Estimates from a network trained on simulations for possibly hypothetical materials (not simulated directly).

Formula & Symmetry & System & Method & Remark & Result \\
\hline
HfSn2 & Cm & (010) surface & ML-r2SCAN & - & γ$_{surf}$ 1.05 J m⁻² \\
C-type Ho$_{2}$O$_{3}$(100) with an α-Bi$_{2}$Ti$_{4}$O$_{11}$(100) overlayer & - & - & ML-r2SCAN+rVV10 with HSE06 band edges & 4f levels left out & VBM of Bi$_{2}$Ti$_{4}$O$_{11}$ relative to Ho$_{2}$O$_{3}$ 0.19 eV \\
SrZr$_{4}$As$_{6}$O$_{24}$ & R$\bar{3}$ & $\mathrm{Mn_{As}}$ defect & ML-r2SCAN with HSE06 band edges & further charges may be stable & (0/1-) acceptor level above the valence band 2.92 eV \\
interface of CdS with AlAsSb (93.75% Sb), strained to AlAs (001) & - & - & ML-HSE06 with spin–orbit coupling & this method failed a lab check & CBM of AlAs$_{0.0625}$Sb$_{0.9375}$ relative to CdS 0.71 eV \\
Sb(01$\bar{1}$2)/ML SnSe$_{2}$ & - & - & ML-r2SCAN+rVV10 with HSE06 band edges & this method failed a lab check & n-type Schottky barrier height 0.13 eV \\
ordered ZrGe$_{1.5}$Si$_{0.5}$ & Pmma & $\mathrm{V_{Zr}}^{0}$ defect, Zr-rich conditions & ML-r2SCAN & - & ΔE$_{f}$ 3.25 eV \\
Tl$_{4}$UO$_{11}$C$_{3}$ & C2/c & - & ML-HSE06 & - & electronic dielectric constant 3.47 \\
Pd$_{5}$Rb$_{4}$Cs$_{6}$Se$_{10}$ & Immm & - & ML-r2SCAN & - & B$_{0}$ 21.4 GPa \\